Machine-learning estimates, not calculations

Cmcm LaRh(010) on Pm-3m Ba3SnO(111) by ML-predicted r2SCAN+rVV10 -> work of separation 1.07 J/m²